Machine-learning estimates, not calculations

crystal	space group	case	theory	result
wurtzite GaN	-	vacancy left by a missing Ga atom directly beside a single Li interstitial	ML-predicted HSE06	equilibrium binding energy at the valence band's top 0.37 eV
zinc-blende BAs	-	empty As lattice site with an extra Ni atom between lattice sites as its nearest neighbour	ML-estimated HSE06	defect-pair binding energy for v_As(-1) + Ni_i(0) → v_As–Ni_i(-1) 1.59 eV
Hf0.5Zr0.5O2 in hafnia's polar orthorhombic form, with Hf and Zr in alternate (001) planes	-	Zr monovacancy directly beside Li on the Hf sublattice	ML-predicted HSE06	binding energy (positive if they attract) (Li_Hf(-3) + v_Zr(-4) → Li_Hf–v_Zr(-7)) -1.28 eV
α-quartz SiO2	P3221	Si substituting for O adjacent to a single O interstitial	ML-predicted HSE06	binding energy for all-neutral constituents 5.43 eV
wurtzite AlN	P63mc	single Cl interstitial directly beside Sn at a site normally held by Al	surrogate HSE06	binding energy of the +2 complex -0.6 eV
InGaZnO4	P2/m	B_In-Li_i complex, an ordered alloy	ML-HSE06	binding energy (positive if they attract) (Fermi level at the valence band's top) 0.32 eV
bulk 2H-WSe2	-	one Cu atom in an interstitial position with the S-on-Se substitution as its nearest neighbour	ML-HSE06	charge-conserving binding energy for S_Se(0) + Cu_i(+1) → S_Se–Cu_i(+1) 0.05 eV
polar orthorhombic HfO2	Pca21	extra Li atom between lattice sites in the first coordination shell of the Cr interstitial	surrogate HSE06	pair binding energy (Cr_i(+3) + Li_i(+1) → Cr_i–Li_i(+4)) -0.32 eV
diamond (C)	-	extra, interstitial manganese atom beside a Cu_i interstitial	ML-estimated HSE06	binding energy of the 0 complex 2.97 eV
bixbyite In2O3	-	C on O's site next to S on O's site	estimated HSE06	reaction energy gain for C_O(+4) + S_O(0) → C_O–S_O(+4) 0.36 eV
2H-WS2	P63/mmc	nearest-neighbour pair of one O atom in place of a host S atom and Ca on the W sublattice	ML-HSE06	complex binding energy for total charge -1 0.96 eV
sphalerite (ZnS)	-	P_S-Na_i pair	surrogate HSE06	energy gain upon P_S(0) + Na_i(+1) → P_S–Na_i(+1) 0.23 eV
α-Al2O3	-	In on Al's site next to Lu on Al's site	ML-HSE06	neutral-state association energy 0.04 eV
rhombohedral LaAlO3	R-3c	Sn substituting for La paired with Re on the La sublattice at nearest-neighbour distance	surrogate HSE06	binding energy for E_F pinned at the conduction band's bottom 0.34 eV
beta-Ga2O3	-	Te at a site normally held by O and the C_O substitutional defect on neighbouring sites	estimated HSE06	energy lowering upon pairing, C_O(+4) + Te_O(+2) → C_O–Te_O(+6) -1 eV
zircon (ZrSiO4)	-	complex of the Cl_O substitutional defect and a single Sn atom replacing Si at nearest-neighbour separation	ML-HSE06	binding energy (positive if they attract) (Cl_O(-1) + Sn_Si(0) → Cl_O–Sn_Si(-1)) 1.52 eV